Ni65Co21Sr10W4 glass
functional: ML-DFT (r2SCAN)
remark: a learned potential made the glass
density: 8.3 g/cm³